These calculated values have been blurred a little, so none is exact

cuprite Cu2O, Mg on the Cu site paired with an O vacancy by approximate HSE06 (remark: Mg_Cu–v_O(0) has rearranged away from the named sites) -> E_B (neutral) 0.07 eV
bulk 2H-MoS2, nearest-neighbour pair of F occupying one S site and a single Mo vacancy by approximate HSE06 -> energy gain upon F_S(+1) + v_Mo(-1) → F_S–v_Mo(0) 2.29 eV
zircon-type HfSiO4, one La atom in place of a host Hf atom next to Si on the Hf sublattice by approximate HSE06 -> ε(0/-1) above the valence band maximum 0.66 eV
monoclinic HfO2 (space group P21/c), Ca_Hf-S_O pair by approximate HSE06 -> pair binding energy at total charge 0 1.94 eV
GeO2 (space group P3121), Zr_int, q = +4, α-quartz by approximate r2SCAN -> migration energy (along [0 0 1]) 0.73 eV
NiSi2, Ti on the Ni site paired with a Ni vacancy, fluorite-type by approximate r2SCAN (remark: In r2SCAN the search met a form with two or more host atoms on other elements' sites, 1.3 eV under the path's top; The r2SCAN search in 96 sites also met a path whose top is at only about 2.2 eV) -> rate-limiting migration barrier (at least along [1 0 1]) 3.05 eV
monoclinic ZrO2, Ga at a site normally held by Zr with a single F interstitial as its nearest neighbour by approximate HSE06 (remark: the host may rearrange around F_i(0); F_i can rearrange into a lower defect) -> neutral-state association energy 2.36 eV
rock-salt MgO, Sc on the Mg sublattice paired with the O vacancy at nearest-neighbour distance by approximate HSE06 -> binding energy in the neutral charge state 0.6 eV
crystalline InGaZnO4, with Ga and Zn ordered in rows, V_O defect and a vacancy on the Ga sublattice side by side by approximate HSE06 -> ε(0/-1) above the valence band maximum 0.82 eV
Si3N4, P_N + V_N complex carrying total charge +1, β-phase by approximate HSE06 (remark: At the highest saddle the closed shell isn't the lowest electronic state) -> migration barrier (along [0 0 1]) 4.93 eV
HfZrO4 (space group Pc), F_O-Sr_Hf complex, an ordered alloy by approximate HSE06 -> Fermi-level-dependent binding energy at mid-gap 1.08 eV
silicon, indium atom occupying a silicon site beside gallium replacing a silicon atom by approximate HSE06 -> binding energy (positive if they attract) (Fermi level at the valence band's top) 1.57 eV
wurtzite AlN (space group P63mc), vacant nitrogen site beside a Ge_Al substitution by approximate HSE06 (remark: a lower state of Ge_Al–v_N(-3) may be missing) -> pair binding energy (Ge_Al(-1) + v_N(-2) → Ge_Al–v_N(-3)) 3.27 eV
hexagonal GaN, substitutional Fe on the Ga site in the first coordination shell of a vacancy on the Ga sublattice by approximate HSE06 -> distance of the +1/0 level below the conduction band 2.62 eV
zinc-blende GaSb, nearest-neighbor pair of the Ga vacancy and Zn in place of one Ga atom by approximate HSE06 -> binding energy (positive if they attract) (Fermi level at mid-gap) -0.21 eV
α-Al2O3, C on O's site next to Y on Al's site by approximate HSE06 (remark: C_O–Y_Al(+6) may not be converged; C_O–Y_Al(+4) may not be converged; the host may rearrange around C_O–Y_Al(+4); the host may rearrange around C_O–Y_Al(+6)) -> transition level above valence band (+6/+4) 0.84 eV
WS2 (space group P63/mmc), Ru migration by the interstitial mechanism, bulk 2H, charge 0, unpaired electrons: 2 by approximate r2SCAN -> migration energy (within the (0 0 1) plane) 0.97 eV
4H-SiC, first-neighbour pair formed by Ge occupying one Si site and Ti on the Si sublattice by approximate HSE06 -> binding energy for E_F pinned at mid-gap 0.31 eV
anatase TiO2 (space group I41/amd), hydrogen interstitial next to an extra, interstitial hydrogen atom by approximate HSE06 -> association energy for H_i(+1) + H_i(+1) → H_i–H_i(+2) 0.07 eV
cubic CdTe, 1NN complex of an extra H atom between lattice sites with Cl on the Te sublattice by approximate HSE06 -> binding energy (positive if they attract) (Cl_Te(+1) + H_i(-1) → Cl_Te–H_i(0)) 0.89 eV
zinc-blende InP, S on the P sublattice with Se on the P sublattice as its nearest neighbour by approximate HSE06 -> binding energy for all-neutral constituents 0.02 eV
Ru (space group P63/mmc), interstitial C atom, hcp by approximate r2SCAN -> migration enthalpy (along [0 0 1]) 1.35 eV
hexagonal La2O3, Al_La-N_O complex by approximate HSE06 (remark: N_O(+4) may not be converged) -> stabilization energy of the pair in Al_La(0) + N_O(+4) → Al_La–N_O(+4) 1.55 eV
BN (space group F-43m), O_N-V_B pair by approximate HSE06 -> binding energy (Fermi level at mid-gap) 3.53 eV